Surrogate-model predictions

{"compound": "delafossite PtCoO2 (11-20)/fcc Al (111) interface", "method": "estimated r²SCAN+rVV10", "work of separation [J/m²]": 3.33}
{"compound": "film of Bi (0001) on Ti-terminated Ti2SC (0001)", "method": "estimated r²SCAN+rVV10", "remark": "this method has passed no lab check, and failed one on pairs that react", "work of separation [J/m²]": 1.87}
{"compound": "L12 ThRh3 (111)/hexagonal Zn (0001) interface", "method": "estimated r²SCAN+rVV10", "work of separation [J/m²]": 2.75}
{"compound": "hexagonal Be (0001)/rhombohedral LiRhO2 (0001) interface", "method": "estimated r²SCAN+rVV10", "remark": "this method failed a lab check: work of separation", "work of separation [J/m²]": 0.78}
{"compound": "rock-salt NaI (100)/tetragonal PtS (110) interface", "method": "estimated r²SCAN+rVV10", "work of separation [J/m²]": 0.43}
{"compound": "tetragonal CdGeAs2 (100)/tetragonal AgInSe2 (103) interface", "method": "estimated r²SCAN+rVV10", "work of separation [J/m²]": 0.79}
{"compound": "CsCl-type TbZn (110)/orthorhombic Ni2Ge (100) interface", "method": "estimated r²SCAN+rVV10", "work of separation [J/m²]": 2.8}
{"compound": "orthorhombic Pd2B (101)/cubic FeNi3 (110) interface", "method": "estimated r²SCAN+rVV10", "work of separation [J/m²]": 3.7}
{"compound": "cubic RuAl (100)/cubic InSb (110) interface", "method": "estimated r²SCAN+rVV10", "remark": "this method failed a lab check: work of separation", "work of separation [J/m²]": 3.09}
{"compound": "film of TiN (001) on B-terminated W2B (001)", "method": "estimated r²SCAN+rVV10", "remark": "this method has passed no lab check, and failed one on pairs that react", "work of separation [J/m²]": 2.18}
{"compound": "orthorhombic CrB (010)/orthorhombic PdGe (011) interface", "method": "estimated r²SCAN+rVV10", "work of separation [J/m²]": 2.95}
{"compound": "Pm-3m Fe4N(111) on Cmce CoGe2(110)", "method": "estimated r²SCAN+rVV10", "work of separation [J/m²]": 3.85}
{"compound": "δ-UO3 (100)/cubic TiPtGe (110) interface", "method": "estimated r²SCAN+rVV10", "work of separation [J/m²]": 2.15}
{"compound": "fcc Pt (111)/hexagonal Na3As (0001) interface", "method": "estimated r²SCAN+rVV10", "remark": "this method failed a lab check: work of separation", "work of separation [J/m²]": 1.41}
{"compound": "P21/m NbSe3(001) on Pm-3m PdCu3(100)", "method": "estimated r²SCAN+rVV10", "work of separation [J/m²]": 1.7}
{"compound": "B20 PdGa (110)/fcc Ag (111) interface", "method": "estimated r²SCAN+rVV10", "work of separation [J/m²]": 2.13}
{"compound": "Fm-3m YH2(111) on Fm-3m Ni(110)", "method": "estimated r²SCAN+rVV10", "work of separation [J/m²]": 2.8}
{"compound": "orthorhombic Cr3C2 (001)/monoclinic La2Si2O7 (011) interface", "method": "estimated r²SCAN+rVV10", "remark": "this method failed a lab check: work of separation", "work of separation [J/m²]": 1.12}
{"compound": "Fm-3m KI(100) on Pnma GeSe(001)", "method": "estimated r²SCAN+rVV10", "work of separation [J/m²]": 0.21}
{"compound": "film of Sb (0001) on TiO2-terminated SrTiO3 (001)", "method": "estimated r²SCAN+rVV10", "remark": "this method failed a lab check: a work of adhesion's change between two substrates", "work of separation [J/m²]": 0.36}
{"compound": "rock-salt NaI (100)/rock-salt LiF (100) interface", "method": "estimated r²SCAN+rVV10", "work of separation [J/m²]": 0.23}
{"compound": "film of W (110) on LaInO3 (010)", "method": "estimated r²SCAN+rVV10", "remark": "this method failed a lab check: a work of adhesion's change between two substrates", "work of separation [J/m²]": 2.87}
{"compound": "I4/mmm Gd2BiO2(103) on Pnma Ni2Ge(101)", "method": "estimated r²SCAN+rVV10", "work of separation [J/m²]": 1.5}
{"compound": "Pm-3m YMg(110) on P-62m TaN(11-20)", "method": "estimated r²SCAN+rVV10", "work of separation [J/m²]": 3.31}
{"compound": "hexagonal NbN (10-10)/MoSi2-type TaNi2 (001) interface", "method": "estimated r²SCAN+rVV10", "work of separation [J/m²]": 3.15}
{"compound": "Pnma Pt3Ge2(001) on Im-3m V(111)", "method": "estimated r²SCAN+rVV10", "work of separation [J/m²]": 4.11}
{"compound": "WC-type ZrTe (10-11)/tetragonal Mo5Si3 (100) interface", "method": "estimated r²SCAN+rVV10", "work of separation [J/m²]": 3.05}
{"compound": "tetragonal Hf3Si2 (100)/cubic Fe (110) interface", "method": "estimated r²SCAN+rVV10", "work of separation [J/m²]": 3.93}
{"compound": "cubic RhSi (100)/cubic TiRu (100) interface", "method": "estimated r²SCAN+rVV10", "work of separation [J/m²]": 4.27}
{"compound": "film of Pb (001) on Ti-terminated Ti3AlC2 (0001)", "method": "estimated r²SCAN+rVV10", "remark": "this method has passed no lab check, and failed one on pairs that react", "work of separation [J/m²]": 2.47}
{"compound": "rhombohedral ZnSnO3 (11-20)/perovskite GdGaO3 (001) interface", "method": "estimated r²SCAN+rVV10", "work of separation [J/m²]": 2.88}
{"compound": "cubic HoTl (110)/trigonal Ge2Sb2Te5 (0001) interface", "method": "estimated r²SCAN+rVV10", "remark": "this method failed a lab check: work of separation", "work of separation [J/m²]": 1.22}